These calculated values have been blurred a little, so none is exact.

For the vacancy–Mg complex (Vac_O–Mg_Hf) in monoclinic HfO2 (remark: the host may rearrange around Mg_Hf–v_O(+2)), approximate r2SCAN meta-GGA gives the metastable transition level above valence band (+2/+1) as about 0.0 eV.
Result for the Re–C complex (Re_W–C_S) in 2H-WS2 (remark: the donor level of Re_W is probably too deep), approximate HSE06 hybrid DFT level, binding energy (positive if they attract) (between neutral defects): 1.29 eV.
Approximate r2SCAN meta-GGA predicts the unrelaxed work of separation for the a-Al2O3–crystalline Ti3Pt interface, with 4.5 O/nm² at the interface (remark: a learned potential made the glass) to be 2.96 J/m².
For reference, the approximate HSE06+SOC segregation energy from the bulk for Se for Si in plane 1 (site 1, with 4 Si as neighbours) at a contact of amorphous Ti0.50Si0.50 on Si, sample 19 is -1.3 eV.
Within approximate HSE06 hybrid DFT, the transition level above valence band (+1/0) for Al on Ti's site next to Ga on Ti's site in rutile TiO2 (P42/mnm) (remark: sensitive to the host's soft mode; the host may rearrange around Al_Ti–Ga_Ti(+1)) comes to -0.16 eV.
If approximate r2SCAN meta-GGA is used for vacancy-mediated Re diffusion on the Nb sublattice in bcc Nb (Im-3m, cubic), the resulting top of the highest hop in which the guest moves is about 2.20 eV.
[approximate r2SCAN with HSE06 band edges] The hole barrier for Au2Bi/4H-SiC(0001) (remark: this method failed its lab check) is 1.94 eV.
Next is Pb2OClF(001) with a TlSe(100) overlayer, where approximate r2SCAN+rVV10 with HSE06 band edges puts the conduction offset (film less substrate) at about -0.82 eV.
Evaluating the migration barrier (along [0 0 1]) for interstitial Fe (Fe_i) diffusion in zircon-type ZrSiO4 (I41/amd, tetragonal, neutral charge state, unpaired electrons: 2) with approximate HSE06 hybrid DFT gives 0.60 eV.
For a vacancy-containing (10-13) GB in Ru (tight site vacant), approximate r2SCAN meta-GGA gives the segregation energy per defect as -0.83 eV.
The electron barrier obtained with approximate r2SCAN+rVV10 with HSE06 band edges for single-layer GaS on a RuO2(110) electrode (remark: this method failed a lab check: a barrier's change between two contacts, against spectra) is about 1.54 eV.
Property: transition level above valence band (+1/0); system: the N–F complex (N_O–F_O) in zircon-type HfSiO4; approximate HSE06 hybrid DFT value: 2.18 eV.
The short answer is that the approximate r2SCAN+rVV10 with HSE06 band edges hole barrier for P42/mnm IrO2(110) on I4/mmm Ba2SnO4(001) (remark: this method failed a lab check: a barrier's change between two metals on one substrate) is 2.59 eV.
The approximate PBE0 functional places the transition level above valence band (+1/0) for Al on Zr's site next to Ga on Hf's site in HfZrO4 (Pc, an ordered alloy) (remark: the host may rearrange around Al_Zr–Ga_Hf(+1); the host may rearrange around Al_Zr–Ga_Hf(0)) at about 1.7 eV.
[approximate HSE06 hybrid DFT] The migration barrier (in all three dimensions) for vacancy-mediated Sb diffusion on the As sublattice in zinc-blende AlAs (F-43m, cubic, 1+ charge state) (remark: The lowest form's or the saddle's largest moves, in the smaller cell and then in HSE06, add up to over 0.8 Å, so HSE06's value is less sure) is about 2.47 eV.
With approximate HSE06 hybrid DFT, the transition level below conduction band (+2/+1) for As on B's site next to As on B's site in cubic BAs (F-43m) is 1.73 eV.
For interstitial H (H_i) diffusion in α-quartz SiO2 (P3221, trigonal, 1+ charge state), approximate r2SCAN meta-GGA gives the migration barrier (along [0 0 1]) as about 0.01 eV.
